These calculated values have been blurred a little, so none is exact.

The approximate r2SCAN+rVV10 with HSE06 band edges prediction for the conduction band offset (top layer relative to the bottom layer) of the 2D heterostructure LaOCl/SnSe2 is 3.00 eV.
In approximate r2SCAN+rVV10 with HSE06 band edges, the conduction band offset (top layer relative to the bottom layer) associated with the 2D heterostructure BN/PtO2 is 3.63 eV.
For migration of the cobalt interstitial in corundum alumina (R-3c, +3 charge state) (remark: At the highest saddle the closed shell isn't the lowest electronic state; If the spin changes on the way, to 4 unpaired electrons, the barrier in r2SCAN in the smaller cell could be as low as 4.15 eV; If the spin changes on the way, to 2 unpaired electrons, the barrier in r2SCAN could be as low as 3.87 eV; If the spin changes on the way, to 2 unpaired electrons, the barrier in HSE06 could be as low as 3.60 eV), the migration energy along [0 0 1] at the approximate HSE06 level of theory is about 4.58 eV.
For a system consisting of Al migration by the interstitial mechanism in Ga2O3 (C2/m, β-phase, charge +3), the approximate r2SCAN migration energy along [0 0 1] is about 0.98 eV.
System: Al in place of Ge or Si at the interface of Si on Si0.75Ge0.25(001) (0.83×10¹⁴ per cm²) (remark: the alloy is an ordered stand-in); functional: approximate r2SCAN; energy of segregation from the silicon interior to the interface: -0.05 eV.
In the approximate r2SCAN+rVV10 with HSE06 band edges description of R-3c Ga2O3(10-11)/I4/mmm BaO2(001), the conduction band offset (film relative to the substrate) is about -0.7 eV.
Checked the approximate r2SCAN+rVV10 with HSE06 band edges conduction band offset (top layer relative to the bottom layer) for the 2D heterostructure HfNBr/GaS and got -1.0 eV.
The value we adopt for the approximate HSE06 complex binding energy for neutral defects (energy released on pairing) of S_N–Mg_B in boron nitride (F-43m) is about 4.81 eV.
